Surrogate-model predictions

Calculations on CuAu(101) on Pb-ended PbTiO3(100) (tetragonal perovskite structure) with estimated r²SCAN+rVV10 (remark: this method failed a lab check: a work of adhesion's change between two substrates) yield an ideal work of separation of 0.73 J/m².
With estimated r²SCAN+rVV10, we obtain for PrPt2(100) grown on TiAl(101) an ideal work of separation of 3.34 J/m².
Calculations on Nb3Si2(110) grown on Te2O5(001) with estimated r²SCAN+rVV10 (remark: this method failed a lab check: work of separation) yield an ideal work of separation of 2.73 J/m².
With estimated r²SCAN+rVV10, we obtain for YGe3(010) grown on Nb2Se(001) an ideal work of separation of 1.67 J/m².
Calculations on HoHg(100) grown on WC(10-11) with estimated r²SCAN+rVV10 yield an ideal work of separation of 3.69 J/m².
With estimated r²SCAN+rVV10, we obtain for LaScO3(001) grown on InGaAs2(100) [zincblende (110)] an ideal work of separation of 1.38 J/m².
Calculations on Hf2Si(211) grown on TiTc(110) with estimated r²SCAN+rVV10 yield an ideal work of separation of 4.6 J/m².
With estimated r²SCAN+rVV10, we obtain for ScB12(110) grown on BaF2(110) (remark: this method failed a lab check: work of separation) an ideal work of separation of 1.2 J/m².
Calculations on Fm-3m Co(100) on P-31m Li2ZrF6(10-11) with estimated r²SCAN+rVV10 (remark: this method failed a lab check: work of separation) yield an ideal work of separation of 0.23 J/m².
Calculations on the Ba(110)/B-terminated W2B(001) interface with estimated r²SCAN+rVV10 (remark: this method has passed no lab check, and failed one on pairs that react) yield an ideal work of separation of 2.16 J/m².
With estimated r²SCAN+rVV10, we obtain for CaZrO3(100) grown on Li3Sb(110) an ideal work of separation of 1.06 J/m².
With estimated r²SCAN+rVV10, we obtain for YB4(100) grown on NbIr3(110) an ideal work of separation of 4.36 J/m².